YSbMgSe₃ (space group P2₁/m, monoclinic) was studied in ML-r2SCAN shifted to the HSE06 gap, where its photon energy hν at the 1 per micron onset of direct absorption equals 1.40 eV.

Zn₂CdSb₃Cl₂₁ (space group C2/m, monoclinic) was studied in ML-r2SCAN+rVV10 shifted to the HSE06 gap, where its photon energy hν at the 1 per micron onset of direct absorption equals 3.20 eV.

Within ML-r2SCAN+U shifted to the HSE06 gap, Rb₂KMn₃F₁₂ (space group C2/c, monoclinic) is found to have a photon energy hν at the 1 per micron onset of direct absorption of 3.61 eV.

TlUS3 (space group Pm-3m) was studied in ML-r2SCAN+rVV10 shifted to the HSE06 gap, where its photon energy hν at the 1 per micron onset of direct absorption equals 1.56 eV.

Within ML-r2SCAN+rVV10 shifted to the HSE06 gap, NaTcH2Br8 (space group P-1) is found to have a photon energy hν at the 1 per micron onset of direct absorption of 1.03 eV.

YSc₄P₃S₆O₁₀ (space group C2/c, monoclinic) was studied in ML-r2SCAN shifted to the HSE06 gap, where its photon energy hν at the 1 per micron onset of direct absorption equals 3.44 eV.

Within ML-r2SCAN+rVV10 shifted to the HSE06 gap, Cs2KAuSe2S3 (space group P4/mbm) is found to have a photon energy hν at the 1 per micron onset of direct absorption of 2.54 eV.

rubidium bismuth double molybdate (space group P2₁/c, monoclinic) was studied in ML-r2SCAN shifted to the HSE06 gap, where its photon energy hν at the 1 per micron onset of direct absorption equals 4.20 eV.

Within ML-r2SCAN+rVV10 shifted to the HSE06 gap, Sb(SeH)Se (space group Pnma, orthorhombic) is found to have a photon energy hν at the 1 per micron onset of direct absorption of 2.20 eV.

Within ML-r2SCAN+U shifted to the HSE06 gap, MgMo₂O₅ (space group Cmcm, orthorhombic) is found to have a photon energy hν at the 1 per micron onset of direct absorption of 1.99 eV.

Within ML-r2SCAN+rVV10 shifted to the HSE06 gap, Rb₃LiTh₂S₆ (space group C2/m, monoclinic) is found to have a photon energy hν at the 1 per micron onset of direct absorption of 3.97 eV.

Within ML-r2SCAN+rVV10 shifted to the HSE06 gap, (Rb₃O)F (space group Pnma, orthorhombic) is found to have a photon energy hν at the 1 per micron onset of direct absorption of 2.88 eV.

Within ML-r2SCAN+U+rVV10 shifted to the HSE06 gap, C₄H₁₂N₂O₁₀P₂V₂ (space group P2₁/c, monoclinic) is found to have a photon energy hν at the 1 per micron onset of direct absorption of 4.18 eV.

Sc6O11 (space group Pmm2) was studied in ML-r2SCAN shifted to the HSE06 gap, where its photon energy hν at the 1 per micron onset of direct absorption equals 4.63 eV.

Within ML-r2SCAN+rVV10 shifted to the HSE06 gap, Ba₃La₆SnTe₁₂S (space group Cmcm, orthorhombic) is found to have a photon energy hν at the 1 per micron onset of direct absorption of 1.96 eV.

Na₃AcIn₂S₆ (space group C2/m, monoclinic) was studied in ML-r2SCAN shifted to the HSE06 gap + SOC, where its photon energy hν at the 1 per micron onset of direct absorption equals 2.92 eV.